# Output of a DFT surrogate for real and hypothetical materials (not calculations)

[ML-r2SCAN] trigonal Sr10Zn5Cu2Ag6Ru12 (space group P-3, trigonal): estimated E_gap = 0.00 eV
[ML-r2SCAN] orthorhombic TaMn2In6Ni6 intermetallic (space group Cmmm, orthorhombic): estimated E_gap = 0.00 eV
[ML-r²SCAN+rVV10] monoclinic GeCl2 (germanium(II) chloride) (space group C2/c, monoclinic): hole mass = 1.22 m₀
[an ML model of a dielectric-dependent hybrid + spin-orbit coupling] Ba0.5Pb0.5Sn0.5Ti0.5O3/PbTiO3 on SrTiO3(001) (remark: this method failed a lab check): conduction band offset of PbTiO3 with respect to Ba0.5Pb0.5Sn0.5Ti0.5O3 = -0.89 eV